Machine-learning estimates, not calculations

According to ML-estimated r2SCAN+rVV10, the Pnma BaI2(101)/R-3c TeO3(11-20) interface has a work of separation W_sep of 1.03 J/m².